# Values estimated by a neural network for real and hypothetical materials (not calculations)

ML-r²SCAN run on Rh2Sn on In2AsP(001) finished: interfacial energy per unit area (γ_int) = 0.43 J/m2
an ML model of a dielectric-dependent hybrid+SOC run on SrGeO3/SrSnO3 on KNbO3(001) (remark: this method failed a lab check) finished: valence band lineup (SrGeO3 measured from SrSnO3) = 0.87 eV